Estimated by a model fitted to DFT

- Pm3̄m ScAl₃(100)/P4/nmm TaMoN(001): ML-r²SCAN+rVV10 interface separation energy 1.8 J/m2
- Pm3̄m Pd₃Sn(100)/Pnnm PtGe₂(110): ML-r²SCAN+rVV10 interface separation energy 3.21 J/m2
- P6₃/mmc Zr₂InN(0001)/Pnma LaYO₃(110): ML-r²SCAN+rVV10 (remark: this method failed a lab check: work of separation) interface separation energy 1.88 J/m2
- P4₂/mnm MoO₂(101)/Pnma LaInO₃(110): ML-r²SCAN+rVV10 (remark: this method failed a lab check: work of separation) interface separation energy 2.16 J/m2